Surrogate-model predictions

compound  space group  system  functional  result
MgO  -  Cr_i^+2, rock-salt  ML-predicted r2SCAN  energy barrier for diffusion (excluding formation) 0.65 eV
SiC  -  substitutional Ti on the C sublattice diffusing with a C vacancy in charge state 0, 3C  ML-predicted HSE06  activation energy for migration 5.36 eV
GaN  -  interstitial Cr atom in the +4 charge state, wurtzite  ML-predicted r2SCAN  migration barrier 1.85 eV
zinc-blende GaSb  -  interstitial W atom [0]  ML-r2SCAN  long-range migration barrier 1 eV
CaF2  Fm-3m  tantalum migration by the vacancy mechanism, fluorite-type, on Ca's site, paired with a vacancy of Ca, charge -2  ML-estimated r2SCAN  migration enthalpy 2.41 eV
β-Ga2O3  -  Mo in interstitial configuration, q = +3  estimated r2SCAN  rate-limiting migration barrier 1.47 eV
HfZrO4  -  Ca_int in charge state +2, ordered ferroelectric  ML-r2SCAN  migration barrier 2.11 eV
cuprite Cu2O  -  Pd_int^+2  ML-predicted r2SCAN  migration barrier 0.75 eV
BAs  -  Mo on interstitial sites in charge state +2, zinc-blende  ML-estimated r2SCAN  migration barrier 2.47 eV
AlAs  -  interstitially diffusing Ta [+5], zinc-blende  estimated r2SCAN  diffusion barrier 2.51 eV
garnet Y3Al5O12  -  +2 state of interstitial Hf  ML-r2SCAN  activation energy for migration 1.4 eV
monoclinic ZrO2  -  +1 state of interstitially diffusing Al  estimated HSE06  long-range migration barrier 2.42 eV
α-Al2O3  -  interstitial S atom in charge state 0  surrogate r2SCAN  rate-limiting migration barrier 1.5 eV
SnO2  P42/mnm  Ta migration by the interstitial mechanism, rutile, charge +2  ML-HSE06  migration barrier 1.44 eV
HfO2  P21/c  Lu_Hf–V_Hf pair in the -5 charge state, monoclinic  estimated r2SCAN  hopping barrier for long-range diffusion 2.82 eV
Ge  Fd-3m  -1 state of Cl(i), diamond-cubic  ML-estimated HSE06  hopping barrier for long-range diffusion 1.28 eV
Si  -  N in interstitial configuration, q = 0, diamond-cubic  ML-predicted r2SCAN  kinetic barrier to long-range diffusion 0.95 eV
YF3  Pnma  +2 state of interstitially diffusing Be, orthorhombic  ML-predicted r2SCAN  rate-limiting migration barrier 0.93 eV
SnO  P4/nmm  -3 state of interstitial N, tetragonal  ML-r2SCAN  diffusion barrier 1.19 eV
TiO2  P42/mnm  iodine migration by the interstitial mechanism, rutile, charge +3  surrogate HSE06  migration barrier 1.49 eV
InP  F-43m  Ge interstitial in charge state 0, zinc-blende  ML-predicted r2SCAN  migration barrier 0.83 eV
TaN  P-6m2  vacancy-mediated Pd diffusion, WC-type, on N's site, paired with a vacancy of N  estimated r2SCAN  diffusion barrier 4.58 eV